Estimates for ideal, clean interfaces

Task: estimate the ML-predicted r2SCAN+rVV10 result for a cubic SrZrO$_3$ (100)/chalcopyrite MgGeP$_2$ (001) stack.
Answer: work per unit area to separate the interface into two free surfaces 1.48 J m⁻²

Task: estimate the ML-predicted r2SCAN+rVV10 result for a tetragonal Pr$_2$O$_2$Te (101)/tetragonal CdAs$_2$ (100) stack.
Answer: work per unit area to separate the interface into two free surfaces 0.7 J m⁻²

Task: estimate the ML-predicted r2SCAN+rVV10 result for Fd-3m Ge(111) on Cmcm Al2TiO5(010).
Answer: work per unit area to separate the interface into two free surfaces 1.16 J m⁻²

Q: What does ML-predicted r2SCAN+rVV10 give for a trigonal PtSe$_2$ (0001)/bcc Cr (111) stack?
A: The work per unit area to separate the interface into two free surfaces is 1.95 J m⁻².

Task: estimate the ML-predicted r2SCAN+rVV10 result for a cubic TiW (111) [bcc (111)]/hexagonal ZnS (0001)B stack (remark: this method failed a lab check: work of separation).
Answer: work per unit area to separate the interface into two free surfaces 2.94 J m⁻²

Task: estimate the ML-predicted r2SCAN+rVV10 result for Pnma BaCl2(100) on P21/m V2O5(001).
Answer: work per unit area to separate the interface into two free surfaces 0.25 J m⁻²

Task: estimate the ML-predicted r2SCAN+rVV10 result for the MnP-type PdSi (011)/Ag (001) interface (remark: this method has passed no lab check, and failed one on pairs that react).
Answer: reversible work per unit area to separate the interface into two free surfaces 2.19 J m⁻²

Q: What does ML-predicted r2SCAN+rVV10 give for a rhombohedral GeTe (11$\bar{2}$0)/tetragonal BaTiO$_3$ (210) stack?
A: The work per unit area to separate the interface into two free surfaces is 0.86 J m⁻².

Task: estimate the ML-predicted r2SCAN+rVV10 result for a cubic TiRu (110)/tetragonal CuGaS$_2$ (110) stack (remark: this method failed a lab check: work of separation).
Answer: work per unit area to separate the interface into two free surfaces 2.49 J m⁻²

Q: What does ML-predicted r2SCAN+rVV10 give for Fm-3m NdSe(100) on P6/mmm NbB2(10-11)?
A: The work per unit area to separate the interface into two free surfaces is 1.71 J m⁻².

Q: What does ML-predicted r2SCAN+rVV10 give for Sc(0001) on TiAl-ended Ti3AlC(111) (antiperovskite structure) (remark: this method has passed no lab check, and failed one on pairs that react)?
A: The reversible work per unit area to separate the interface into two free surfaces is 3.31 J m⁻².

Q: What does ML-predicted r2SCAN+rVV10 give for a zircon-type YVO$_4$ (100)/rhombohedral RbHoSe$_2$ (0001) stack?
A: The work per unit area to separate the interface into two free surfaces is 0.3 J m⁻².